Estimates for ideal, clean interfaces

| formula | theory | remark | result |
|---|---|---|---|
| Pa-3 PdAs2(111) on P63mc CdSe(10-10) | surrogate r²SCAN+rVV10 | this method failed a lab check: work of separation | work per unit area to separate the interface into two free surfaces 0.93 J/m2 |
| Sn (110) grown on Sr (10$\bar{1}$1) | surrogate r²SCAN+rVV10 | - | work per unit area to separate the interface into two free surfaces 1.77 J/m2 |
| TbTe (100) grown on tetragonal YSi$_2$ (001) | surrogate r²SCAN+rVV10 | - | work per unit area to separate the interface into two free surfaces 1.05 J/m2 |
| P63/mmc Mg(10-10) on Fm-3m Ir2P(111) | surrogate r²SCAN+rVV10 | - | work per unit area to separate the interface into two free surfaces 2.92 J/m2 |
| Cu$_3$Ge (001) grown on TeO$_2$ (101) | surrogate r²SCAN+rVV10 | this method failed a lab check: work of separation | work per unit area to separate the interface into two free surfaces 0.91 J/m2 |
| CuAl (11$\bar{2}$) grown on HfC (100) | surrogate r²SCAN+rVV10 | - | work per unit area to separate the interface into two free surfaces 2.2 J/m2 |
| Bi (01$\bar{1}$2) grown on Ti$_3$AlC (100) | surrogate r²SCAN+rVV10 | - | work per unit area to separate the interface into two free surfaces 1.84 J/m2 |
| I4/m Ti5Se4(110) on I4/mcm Zr2Ni(110) | surrogate r²SCAN+rVV10 | - | work per unit area to separate the interface into two free surfaces 2.05 J/m2 |
| Pb (100) grown on WB$_2$ (0001) | surrogate r²SCAN+rVV10 | - | work per unit area to separate the interface into two free surfaces 2.47 J/m2 |
| TaSb$_2$ (10$\bar{1}$) grown on Ta$_2$C (0001) | surrogate r²SCAN+rVV10 | - | work per unit area to separate the interface into two free surfaces 2.61 J/m2 |
| Al (001) on LiTaO$_3$ (11$\bar{2}$0) | surrogate r²SCAN+rVV10 | this method failed a lab check: a work of adhesion's change between two substrates | reversible work per unit area to separate the interface into two free surfaces 1.17 J/m2 |
| Fd-3m Fe3O4(110) on Cmcm CrB(010) | surrogate r²SCAN+rVV10 | - | work per unit area to separate the interface into two free surfaces 3.78 J/m2 |
| Au (111) grown on YbPd (111) | surrogate r²SCAN+rVV10 | - | work per unit area to separate the interface into two free surfaces 2.68 J/m2 |
| Cu$_2$GeTe$_3$ (010) grown on CdGeAs$_2$ (110) | surrogate r²SCAN+rVV10 | this method failed a lab check: work of separation | work per unit area to separate the interface into two free surfaces 1.02 J/m2 |
| ZnSnSb$_2$ (100) grown on YF$_3$ (010) | surrogate r²SCAN+rVV10 | - | work per unit area to separate the interface into two free surfaces 0.19 J/m2 |
| CuSe$_2$ (001) grown on ZrB$_2$ (11$\bar{2}$0) | surrogate r²SCAN+rVV10 | - | work per unit area to separate the interface into two free surfaces 2.66 J/m2 |
| IrO$_2$ (110) grown on NiSb$_2$ (101) | surrogate r²SCAN+rVV10 | - | work per unit area to separate the interface into two free surfaces 1.91 J/m2 |
| Ti$_3$Al (10$\bar{1}$0) grown on LuPO$_4$ (110) | surrogate r²SCAN+rVV10 | this method failed a lab check: work of separation | work per unit area to separate the interface into two free surfaces 1.51 J/m2 |
| Ti$_5$Se$_4$ (110) grown on CdCN$_2$ (01$\bar{1}$2) | surrogate r²SCAN+rVV10 | this method failed a lab check: work of separation | work per unit area to separate the interface into two free surfaces 0.92 J/m2 |
| P213 CoSi(100) on P6/mmm AlB2(10-12) | surrogate r²SCAN+rVV10 | - | work per unit area to separate the interface into two free surfaces 3 J/m2 |
| RuO$_2$ (101) grown on FePt (001) | surrogate r²SCAN+rVV10 | - | work per unit area to separate the interface into two free surfaces 3.61 J/m2 |
| Nb (110) on Ti-terminated Ti$_3$AlC$_2$ (0001) | surrogate r²SCAN+rVV10 | this method has passed no lab check, and failed one on pairs that react | reversible work per unit area to separate the interface into two free surfaces 4.43 J/m2 |
| YPt$_3$ (110) grown on WC (10$\bar{1}$0) | surrogate r²SCAN+rVV10 | - | work per unit area to separate the interface into two free surfaces 4.23 J/m2 |
| LiZn (111) grown on CaZnF$_4$ (112) | surrogate r²SCAN+rVV10 | this method failed a lab check: work of separation | work per unit area to separate the interface into two free surfaces 1.09 J/m2 |
| Zr$_2$Si (001) grown on ScAlN$_2$ (010) [wurtzite (10-10)] | surrogate r²SCAN+rVV10 | this method failed a lab check: work of separation | work per unit area to separate the interface into two free surfaces 2.24 J/m2 |
| TaO$_2$ (110) grown on Sb (0001) | surrogate r²SCAN+rVV10 | - | work per unit area to separate the interface into two free surfaces 0.51 J/m2 |
| TiB$_2$ (0001) grown on PrAlO$_3$ (10$\bar{1}$4) | surrogate r²SCAN+rVV10 | this method failed a lab check: work of separation | work per unit area to separate the interface into two free surfaces 2.49 J/m2 |
| ErMg (110) grown on LaGaO$_3$ (001) | surrogate r²SCAN+rVV10 | this method failed a lab check: work of separation | work per unit area to separate the interface into two free surfaces 2.72 J/m2 |
| LiGa (100) grown on BaSe (100) | surrogate r²SCAN+rVV10 | this method failed a lab check: work of separation | work per unit area to separate the interface into two free surfaces 0.5 J/m2 |
| Nb$_{21}$S$_8$ (100) grown on NaF (100) | surrogate r²SCAN+rVV10 | this method failed a lab check: work of separation | work per unit area to separate the interface into two free surfaces 0.67 J/m2 |
| MnPt (110) grown on TaS$_2$ (0001) | surrogate r²SCAN+rVV10 | - | work per unit area to separate the interface into two free surfaces 1.65 J/m2 |
| Ti$_8$C$_5$ (01$\bar{1}$2) grown on cubic CdS (100) | surrogate r²SCAN+rVV10 | this method failed a lab check: work of separation | work per unit area to separate the interface into two free surfaces 2.58 J/m2 |